In place of calculations or measurements, all entries below give a machine-learned model's estimate of what the named method would yield. Some random noise has been added.

Surrogate HSE puts the binding energy Eb (neutral pair from neutral constituents, energy cost of separating the pair) for C_i-Nb_Ge in Ge at about 2.6 eV.
The surrogate r²SCAN functional places the work of separation for an interface holding an amount of C equivalent to 2/3 ML between Cu(111) and TiSi-terminated Ti5Si3(0001) (Mn5Si3 structure) (remark: not checked against measurements) at 2.2 J/m2.
Surrogate HSE puts the E_bind (neutral defects, positive means attraction) for Cd on Sc's site next to Te on O's site in cubic Sc2O3 (Ia-3) at 1.5 eV.
The interstitial trapping energy (energy before capture minus energy after, neutral charge states throughout) for a dopant-vacancy complex of composition BV in diamond-cubic germanium after capturing a single Ag interstitial, according to surrogate HSE, is 3.65 eV.
Using surrogate r²SCAN, we find that the segregation energy (best interface site versus semiconductor bulk, negative values favour pile-up) for one Na atom in an interstitial position at the interface of Ta0.6Si0.4O2.3 on Si(100) (remark: an idealized interface; a learned potential made the glass) is about -2.8 eV.
The surrogate HSE result for the complex binding energy for neutral defects (positive = bound) of S on Ge's site next to interstitial W in zinc-blende SiGe (F-43m, an ordered alloy) is 1.12 eV.
Next is the Re-Ge pair (Re_Si–Ge_Si) in diamond cubic Si (Fd-3m), where surrogate HSE puts the association energy (positive means attraction) for neutral defects at -0.1 eV.
With the surrogate HSE functional, the complex binding energy (neutral defects, positive if bound) for the C_Zn–S_Te complex in ZnTe (F-43m) works out to 0.2 eV.
Surrogate r²SCAN | an extra Fe atom between lattice sites at the interface of Sn on Ge(100) (remark: an idealized interface) | bulk-to-interface transfer energy (dopant energy at the best interface site minus that in the semiconductor) | about -1.9 eV
Surrogate HSE binding energy (positive if they attract) (between neutral defects) for Au on Si's site next to Zn on Ge's site in zinc-blende SiGe (F-43m, an ordered alloy): about 1.11 eV.
For a defect pair in 1L-MoTe2 with the Hf-on-Te substitution next to Bi on the Mo sublattice, we find the surrogate HSE complex binding energy (sum of the two neutral formation energies minus that of the neutral pair) to be 1.3 eV.
System: the Bi-on-Ge substitution in the interfacial region of HfO2/Ge(100) (remark: an idealized interface; a learned potential made the glass); functional: surrogate r²SCAN; segregation energy (final minus initial energy as the dopant leaves the semiconductor interior for the best interface site): -0.51 eV.
Surrogate HSE predicts the E_b (positive means attraction) for neutral pair from neutral constituents for the (Pd_Ge–Li_Ge) defect complex in zinc-blende Si0.5Ge0.5 (ordered alloy) to be about 0.9 eV.
